Machine-learning estimates, not calculations

trigonal CaSb2O6 (10-11) covered by orthorhombic Ni2Si (001) | ML-estimated r²SCAN+rVV10 (remark: this method failed a lab check: work of separation) | work of interfacial separation 2.4 J m⁻²
Ca (001) in contact with MgB2 (10−11) | ML-estimated r²SCAN+rVV10 (remark: this method has passed no lab check, and failed one on pairs that react) | work of separation (WoS) 1.71 J m⁻²
cubic ZnAl2O4 (100) covered by cubic AlP (110) | ML-estimated r²SCAN+rVV10 | work of interfacial separation 3.3 J m⁻²
P-6m2 WC(10-10) on P4/nmm BaHfN2(001) | ML-estimated r²SCAN+rVV10 (remark: this method failed a lab check: work of separation) | work of interfacial separation 1.3 J m⁻²
orthorhombic InPO4 (011) covered by trigonal Ti2O (01-11) | ML-estimated r²SCAN+rVV10 (remark: this method failed a lab check: work of separation) | work of interfacial separation 2.57 J m⁻²
Pd (001) in contact with rock salt-structured TaN (001) | ML-estimated r²SCAN+rVV10 (remark: this method has passed no lab check, and failed one on pairs that react) | work of separation (WoS) 3.73 J m⁻²
P4/mbm V3B2(100) on P42/mnm GeO2(100) | ML-estimated r²SCAN+rVV10 (remark: this method failed a lab check: work of separation) | work of interfacial separation 3.42 J m⁻²
cubic NiSi2 (111) covered by cubic Nb3Au (111) | ML-estimated r²SCAN+rVV10 | work of interfacial separation 3.72 J m⁻²
Pnma SrY2O4(001) on P-3m1 La2O3(0001) | ML-estimated r²SCAN+rVV10 | work of interfacial separation 1.2 J m⁻²
cubic Rb3AuO (110) covered by cubic SrTiO3 (110) | ML-estimated r²SCAN+rVV10 | work of interfacial separation 0.57 J m⁻²
rhombohedral Bi2GeTe4 (0001) covered by hexagonal LaGa2 (0001) | ML-estimated r²SCAN+rVV10 (remark: this method failed a lab check: work of separation) | work of interfacial separation 2.01 J m⁻²
P42/mnm CrO2(100) on Pm-3m Cu3Au(110) | ML-estimated r²SCAN+rVV10 | work of interfacial separation 1.95 J m⁻²
I-42d CaGeN2(100) on R-3m KErTe2(10-11) | ML-estimated r²SCAN+rVV10 | work of interfacial separation 0.85 J m⁻²
rhombohedral Bi (0001) covered by hexagonal Nb5N6 (0001) | ML-estimated r²SCAN+rVV10 | work of interfacial separation 1.52 J m⁻²
orthorhombic TiGe2 (111) covered by cubic MgPd (111) | ML-estimated r²SCAN+rVV10 | work of interfacial separation 2.74 J m⁻²
orthorhombic AuSn4 (110) covered by cubic LaSe (100) | ML-estimated r²SCAN+rVV10 | work of interfacial separation 1.45 J m⁻²
hexagonal Tm (0001) covered by trigonal Ti2O (0001) | ML-estimated r²SCAN+rVV10 | work of interfacial separation 3.6 J m⁻²
cubic CaF2 (111) covered by orthorhombic NiGe (101) | ML-estimated r²SCAN+rVV10 (remark: this method failed a lab check: work of separation) | work of interfacial separation 0.34 J m⁻²
CuAu(101) on ZrO2(111) (baddeleyite structure) | ML-estimated r²SCAN+rVV10 (remark: this method failed a lab check: a work of adhesion's change between two substrates) | work of separation (WoS) 0.89 J m⁻²
P213 OsSi(110) on R-3m SrCN2(01-12) | ML-estimated r²SCAN+rVV10 | work of interfacial separation 1.07 J m⁻²
orthorhombic Ca2Sn (100) covered by cubic RbBr (100) | ML-estimated r²SCAN+rVV10 | work of interfacial separation 0.6 J m⁻²
cubic Bi2Sn2O7 (110) covered by cubic HfPdSn (110) | ML-estimated r²SCAN+rVV10 | work of interfacial separation 1.71 J m⁻²
tetragonal HfGeO4 (001) covered by cubic Au (110) | ML-estimated r²SCAN+rVV10 (remark: this method failed a lab check: work of separation) | work of interfacial separation 0.7 J m⁻²
P6/mmm YSi2(11-20) on R-3m SmSI(0001) | ML-estimated r²SCAN+rVV10 (remark: this method failed a lab check: work of separation) | work of interfacial separation 0.38 J m⁻²